Approximate values: calculated results with some random noise added.

The approximate HSE06 with spin–orbit coupling functional places the valence-band edge of the first layer above that of the second layer for AlSb/CdS$_{0.6875}$Se$_{0.125}$Te$_{0.1875}$ on a (110) GaSb substrate at about 1.16 eV.
For GaSb/In0.4375Ga0.5625As on InAs0.4375P0.5625(001), the valence-band edge of the first layer above that of the second layer at the approximate HSE06 with spin–orbit coupling level of theory is about 0.80 eV.
Density functional theory with approximate HSE06 with spin–orbit coupling puts the valence-band edge of the first layer above that of the second layer for InAs/In$_{0.5}$Al$_{0.125}$Ga$_{0.375}$Sb on a (001) In$_{0.25}$Ga$_{0.75}$Sb substrate at -0.40 eV.
The approximate HSE06 with spin–orbit coupling prediction for the valence-band edge of the first layer above that of the second layer of GaAs0.375P0.625/AlP on In0.0625Al0.9375P(001) is 0.9 eV.
With exchange and correlation described by approximate HSE06 with spin–orbit coupling, the valence-band edge of the first layer above that of the second layer for Hg$_{0.4375}$Zn$_{0.5625}$S$_{0.125}$Se$_{0.875}$/MgSSe (Se content 31.25%) on a (001) Cd$_{0.625}$Mg$_{0.375}$S substrate is about 1.34 eV.
Approximate HSE06 with spin–orbit coupling | Ge/SiSn (Sn content 6.25%) on a (110) Si substrate | valence-band edge of the first layer above that of the second layer | 0.83 eV
Approximate HSE06 with spin–orbit coupling | AlAs0.125Sb0.875/Al0.5625Ga0.4375Sb on GaSb(001) | valence-band edge of the first layer above that of the second layer | about -0.33 eV
Method: approximate HSE06 with spin–orbit coupling; property: valence-band edge of the first layer above that of the second layer; structure: AlAs/AlGaAs (Al content 12.5%) on a (001) GaAs substrate; value: about -0.6 eV.
Property: valence-band edge of the first layer above that of the second layer; system: Al0.4375Ga0.5625Sb/AlSb on AlSb(001); approximate HSE06 with spin–orbit coupling value: 0.3 eV.
The approximate HSE06 with spin–orbit coupling data give the valence-band edge of the first layer above that of the second layer for In$_{0.8125}$Ga$_{0.1875}$As$_{0.4375}$P$_{0.5625}$/InP on a (001) InP substrate as about 0.2 eV.
Within approximate HSE06 with spin–orbit coupling, the valence-band edge of the first layer above that of the second layer for ZnCdS (Zn content 43.75%)/ZnSe on a (001) GaAs substrate comes to about -0.68 eV.
Estimated valence-band edge of the first layer above that of the second layer for InAsSb (Sb content 62.5%)/InAlSb (In content 43.75%) on a (110) InAs$_{0.375}$Sb$_{0.625}$ substrate (remark: a layer has next to no gap) (approximate HSE06 with spin–orbit coupling): -0.07 eV.
The approximate HSE06 with spin–orbit coupling data give the valence-band edge of the first layer above that of the second layer for Si0.4375Ge0.5625/Si0.0625Ge0.9375 on Si0.0625Ge0.9375(001) as about -0.1 eV.
Entry for K0.5Ag0.5SbO3/NaTaO3 on SrTiO3(001): approximate dielectric-dependent hybrid with spin–orbit coupling valence-band edge of the first layer above that of the second layer = about 0.66 eV.
Approximate HSE06 with spin–orbit coupling puts the valence-band edge of the first layer above that of the second layer for In$_{0.6875}$Ga$_{0.3125}$As$_{0.75}$P$_{0.25}$/In$_{0.375}$Al$_{0.375}$Ga$_{0.25}$As on a (001) InP substrate at about 0.3 eV.
Checked the approximate dielectric-dependent hybrid with spin–orbit coupling valence-band edge of the first layer above that of the second layer for LaAlO$_{3}$/AgSbO$_{3}$ on a (001) LaAlO$_{3}$ substrate and got -0.89 eV.
With exchange and correlation described by approximate dielectric-dependent hybrid with spin–orbit coupling, the valence-band edge of the first layer above that of the second layer for PbHfO$_{3}$/LaScO$_{3}$ on a (001) PbHfO$_{3}$ substrate is 0.99 eV.
